Surrogate-model predictions for real and hypothetical materials (not simulated directly):

Formula	Theory	Remark	Wetting angle [°]
Ni(111) in contact with thortveitite-type Sc2Si2O7(111)	ML-r2SCAN+rVV10	this method failed a lab check	125
Cd(0001) on SrF2(111) (fluorite structure)	ML-r2SCAN+rVV10	this method failed a lab check	105
Cr(110) in contact with tugarinovite-type MoO2(010)	ML-r2SCAN+rVV10	this method failed a lab check	88
Ga(010) in contact with scheelite-type BaWO4(101)	ML-r2SCAN+rVV10	this method failed a lab check	132
Cu(111) in contact with MnP-type NiSi(111)	ML-r2SCAN+rVV10	this method failed a lab check	47
Nb(110) in contact with TiAl-terminated antiperovskite-type Ti3AlC(111)	ML-r2SCAN+rVV10	this method failed a lab check	33
RuAl(110) in contact with fluorite-type ThO2(110)	ML-r2SCAN+rVV10	this method failed a lab check	123
AgMg(110) in contact with tugarinovite-type WO2(100)	ML-r2SCAN+rVV10	this method failed a lab check	49